Machine-learning estimates, not calculations

According to ML-estimated DFT-HSE06, Si on In's site next to interstitial N in bixbyite In2O3 (space group Ia-3) has a binding energy (positive if they attract) (Si_In(+1) + N_i(-1) → Si_In–N_i(0)) of 1.46 eV. According to ML-predicted DFT-HSE06, a pair made of substitutional In on the Al site and substitutional Na on the La site in rhombohedral AlLaO3 (space group R-3c, No. 167) has a binding energy (positive if they attract) (In_Al(0) + Na_La(-1) → In_Al–Na_La(-1)) of 0.21 eV. According to estimated DFT-HSE06, a pair made of substitutional Ag on the Si site and substitutional La on the C site in 4H-SiC has a binding energy (positive if they attract) (between neutral defects) of 3.9 eV. At the ML-DFT-HSE06 level, a pair made of a substitutional Ag impurity and an interstitial N atom in Si shows a binding energy (positive if they attract) (Ag_Si(0) + N_i(+1) → Ag_Si–N_i(+1)) of 1.16 eV. At the ML-estimated DFT-HSE06 level, Si on Hf's site next to interstitial Ni in monoclinic HfO2 (space group P21/c) shows a binding energy (positive if they attract) (Si_Hf(0) + Ni_i(+2) → Si_Hf–Ni_i(+2)) of 1.31 eV. According to estimated DFT-HSE06, a pair made of substitutional Ca on the Zr site and substitutional Sb on the Zr site in baddeleyite (ZrO2) has a binding energy (positive if they attract) (Ca_Zr(0) + Sb_Zr(+1) → Ca_Zr–Sb_Zr(+1)) of 0.35 eV. At the ML-DFT-HSE06 level, Ag on Zn's site next to La on Zn's site in InGaZnO4 (space group P2/m) (an ordered alloy) shows a binding energy (positive if they attract) (Ag_Zn(+1) + La_Zn(+1) → Ag_Zn–La_Zn(+2)) of -0.14 eV. At the estimated DFT-HSE06 level, Hf on Si's site next to S on O's site in α-quartz SiO2 (space group P3221) shows a binding energy (positive if they attract) (Hf_Si(0) + S_O(+2) + h⁺ → Hf_Si–S_O(+3)) of 2.34 eV.